Estimated by a model fitted to DFT

compound	method	remark	work of separation W_sep [J m-2]
C2 Ni5Ge3(100)/Im-3m Fe(100) junction	surrogate r²SCAN+rVV10	-	3.79
I4/mmm Th2N2Te(101) on I4/mmm Tb2O2Te(101)	surrogate r²SCAN+rVV10	-	1.98
Pm-3m TmAu(110) on Cmc21 Sr2Nb2O7(010)	surrogate r²SCAN+rVV10	this method failed a lab check: work of separation	1.54
P4/mmm PdHg(101)/C2/m Hf2Te(001) junction	surrogate r²SCAN+rVV10	-	1.48
R-3c Ni3C(01-12)/P6_3/mcm Ta5N6(0001) junction	surrogate r²SCAN+rVV10	-	4
Ni(001) on HfO2(110) (polar orthorhombic hafnia structure)	surrogate r²SCAN+rVV10	this method failed a lab check: a work of adhesion's change between two substrates	2.22
P6_3/mmc Ru(10-10)/Pnma YF3(010) junction	surrogate r²SCAN+rVV10	this method failed a lab check: work of separation	0.62
R-3c Ga2O3(0001)/Fm-3m GeTe(111) junction	surrogate r²SCAN+rVV10	-	0.74
P4_2/mnm MoO2(100)/Cmcm BaPdS2(110) junction	surrogate r²SCAN+rVV10	this method failed a lab check: work of separation	0.64
Fm-3m Tl2PtCl6(111) on I-42d SiO2(001)	surrogate r²SCAN+rVV10	-	0.64
Pm-3m ZrIr3(100)/I4/mcm Ta2B(001) junction	surrogate r²SCAN+rVV10	-	7.03
P6_3/mmc Ti3SiC2(0001)/Fm-3m NbN(100) junction	surrogate r²SCAN+rVV10	-	3.52
Fd-3m YPt2(110) on Cc Cu2SiSe3(010)	surrogate r²SCAN+rVV10	this method failed a lab check: work of separation	1.97
Pmmn RuB2(001)/Pm-3m MgAu(100) junction	surrogate r²SCAN+rVV10	-	3
Pm-3n Cr3Si(111) on R-3m As(0001)	surrogate r²SCAN+rVV10	-	2.9
P4/mbm RbAlF4(100)/I4/mmm Cs2HgO2(110) junction	surrogate r²SCAN+rVV10	-	0.41